A fitted model's guesses for materials that may not exist.

1. Ba4K6Pa2S3Te9 in P3: ML-r2SCAN+rVV10 hole mass 3.0 m_e
2. B10H20Sb2O8 in Pc: ML-r2SCAN+rVV10 hole mass 4 m_e
3. B4CoH13N3O6V2 in P-1: ML-r2SCAN+rVV10 hole mass 20 m_e
4. AgNbAs2S6 in P2/c: ML-r2SCAN+rVV10 hole mass 1.1 m_e
5. Ag2BiRb4Sb in Amm2: ML-r2SCAN+rVV10 hole mass 2.9 m_e
6. N3Sr2Ta in C2/c: ML-r2SCAN hole mass 2.5 m_e
7. Na4CdO3 in I-4m2: ML-r2SCAN hole mass 5 m_e
8. Na2FeF5 in C2/c: ML-r2SCAN+U hole mass 25 m_e
9. C6H20N6O8Pt in P-1: ML-r2SCAN+rVV10 hole mass 11 m_e
10. AgO12P3Sn2 in R-3: ML-r2SCAN hole mass 18 m_e
11. BaS3V in Cc: ML-r2SCAN hole mass 5 m_e
12. SrSc2O4 in C2/c: ML-r2SCAN hole mass 3.0 m_e
13. Ba3HgSr2Te6 in C2/m: ML-r2SCAN+rVV10 hole mass 1.0 m_e
14. C30Br36N2Se2 in P-1: ML-r2SCAN+rVV10 hole mass 6 m_e
15. K2U4W4O25 in C2/c: ML-r2SCAN hole mass 7 m_e
16. LaAl3As4Se12 in P-1: ML-r2SCAN+rVV10 hole mass 1.6 m_e
17. BrH6N3SSe10 in P-1: ML-r2SCAN+rVV10 hole mass 3.1 m_e
18. GeO6Pb4 in C2/c: ML-r2SCAN+U hole mass 2.4 m_e
19. Cs4Na2BiSb in P-6m2: ML-r2SCAN+rVV10 hole mass 2.4 m_e
20. BeGaHfN3 in Cc: ML-r2SCAN hole mass 1.4 m_e
21. NiW3(PO4)6 in P1: ML-r2SCAN+U hole mass 14 m_e
22. Cl2HgSr in R-3m: ML-r2SCAN+rVV10 hole mass 2.0 m_e
23. C7H9CuNO7P2 in P-1: ML-r2SCAN+rVV10 hole mass 13 m_e
24. Na2LiAg3I6 in C2/c: ML-r2SCAN hole mass 1.3 m_e